Surrogate-model predictions

Task: estimate the surrogate r2SCAN+rVV10 result for the Ti₄O₅(100) [I4/m]/W(110) [Im3̄m] interface.
Answer: ideal work of separation 3.53 J m⁻²

Q: What does surrogate r2SCAN+rVV10 give for the IrSi(101) [Pnma]/Ni₃Si(111) [Pm3̄m] interface?
A: The ideal work of separation is 4.02 J m⁻².

Task: estimate the surrogate r2SCAN+rVV10 result for P63/mmc Ru(0001) on P4/nmm CaHBr(001) (remark: this method failed a lab check: work of separation).
Answer: ideal work of separation 0.37 J m⁻²

Task: estimate the surrogate r2SCAN+rVV10 result for I4/mmm ZrAl3(101) on Fm-3m CaS(100) (remark: this method failed a lab check: work of separation).
Answer: ideal work of separation 0.77 J m⁻²

Task: estimate the surrogate r2SCAN+rVV10 result for the Nb₃Au(100) [Pm3̄n]/ZrRu(100) [Pm3̄m] interface.
Answer: ideal work of separation 4.91 J m⁻²

Task: estimate the surrogate r2SCAN+rVV10 result for Al(001) on YSi(111) (CrB structure) (remark: this method has passed no lab check, and failed one on pairs that react).
Answer: ideal work of separation 1.89 J m⁻²

Q: What does surrogate r2SCAN+rVV10 give for the Nb₃B₄(001) [Immm]/HfGe₂(010) [Cmcm] interface?
A: The ideal work of separation is 3.75 J m⁻².

Task: estimate the surrogate r2SCAN+rVV10 result for the MoP(0001) [P6̄m2]/SrZn₂P₂(0001) [P3̄m1] interface (remark: this method failed a lab check: work of separation).
Answer: ideal work of separation 2.75 J m⁻²

Q: What does surrogate r2SCAN+rVV10 give for the Bi(0001) [R3̄m]/BeTe(111)A [F4̄3m] interface (remark: this method failed a lab check: work of separation)?
A: The ideal work of separation is 0.37 J m⁻².

Task: estimate the surrogate r2SCAN+rVV10 result for the TaSb₂(001) [C2/m]/TiAl(101) [P4/mmm] interface.
Answer: ideal work of separation 3.26 J m⁻²

Task: estimate the surrogate r2SCAN+rVV10 result for the Ti₆O(0001) [P3̄1c]/YOF(0001) [R3̄m] interface (remark: this method failed a lab check: work of separation).
Answer: ideal work of separation 1.09 J m⁻²

Task: estimate the surrogate r2SCAN+rVV10 result for the CeO₂(111) [Fm3̄m]/Ag₂GeS₃(010) [Cmc2₁] interface.
Answer: ideal work of separation 0.84 J m⁻²

Task: estimate the surrogate r2SCAN+rVV10 result for the ScAl₃(100) [Pm3̄m]/AlB₂(0001) [P6/mmm] interface.
Answer: ideal work of separation 2.98 J m⁻²

Q: What does surrogate r2SCAN+rVV10 give for the TiSi₂(021) [Cmcm]/Ti₂N(110) [P4₂/mnm] interface?
A: The ideal work of separation is 4.05 J m⁻².

Q: What does surrogate r2SCAN+rVV10 give for the PdCu₃(110) [Pm3̄m]/TiRu(110) [Pm3̄m] interface?
A: The ideal work of separation is 3.87 J m⁻².

Task: estimate the surrogate r2SCAN+rVV10 result for the LaCu₂(101̄1) [P6/mmm]/MgS(100) [Fm3̄m] interface (remark: this method failed a lab check: work of separation).
Answer: ideal work of separation 0.89 J m⁻²

Task: estimate the surrogate r2SCAN+rVV10 result for Sr(001) on SrO-ended SrTiO3(001) (cubic perovskite structure) (remark: this method failed a lab check: a work of adhesion's change between two substrates).
Answer: ideal work of separation 0.54 J m⁻²

Task: estimate the surrogate r2SCAN+rVV10 result for Fdd2 TiP2S6(100) on P4/nmm CaHCl(001).
Answer: ideal work of separation 0.17 J m⁻²

Task: estimate the surrogate r2SCAN+rVV10 result for the Na(111) [Im3̄m]/RbSmO₂(0001) [R3̄m] interface (remark: this method failed a lab check: work of separation).
Answer: ideal work of separation 0.21 J m⁻²

Q: What does surrogate r2SCAN+rVV10 give for the Co(101̄0) [P6₃/mmc]/Mg(0001) [P6₃/mmc] interface?
A: The ideal work of separation is 2.78 J m⁻².

Q: What does surrogate r2SCAN+rVV10 give for Ibam Ti6Ge5(011) on Fddd TiGe2(111)?
A: The ideal work of separation is 3.12 J m⁻².

Task: estimate the surrogate r2SCAN+rVV10 result for the BaSnO₃(110) [Pm3̄m]/LaInO₃(100) [Pnma] interface.
Answer: ideal work of separation 2.92 J m⁻²

Q: What does surrogate r2SCAN+rVV10 give for P21/c ZnAs2(100) on I4mm BaSrTi2O6(110) [perovskite (100)]?
A: The ideal work of separation is 0.6 J m⁻².

Task: estimate the surrogate r2SCAN+rVV10 result for Immm Nb3B4(001) on Fm-3m Mg2Sn(110) (remark: this method failed a lab check: work of separation).
Answer: ideal work of separation 2.39 J m⁻²